formula, space group, functional, predicted VBM–CBM gap [eV]
LiYBaWN₄, No. 14, ML-DD-r²SCANH with spin-orbit coupling, 3.7
Nb₃Se₂, No. 166, ML-hybrid DFT (HSE06), 0.0